Calculated results with some random noise added

With approximate HSE06, we obtain for the C$_{O}$–Al$_{Si}$ pair in alpha-quartz silica (remark: Al_Si–C_O(-1) is lower with its parts further apart; Al_Si–C_O(-3) has rearranged away from the named sites; Al_Si–C_O(-3) may not be converged) an E$_{CBM}$ - E(3-/-) of 1.64 eV.